Machine-learning estimates, not calculations

| Compound | Functional | Remark | Work of interfacial separation [J/m²] |
|---|---|---|---|
| Fm-3m CoSi2(110) on Cmcm Ta3N5(001) | ML-r2SCAN+rVV10 | this method failed a lab check: work of separation | 2 |
| tetragonal Dy2O2Te (101)/orthorhombic RuSb2 (010) stack | ML-r2SCAN+rVV10 | - | 0.6 |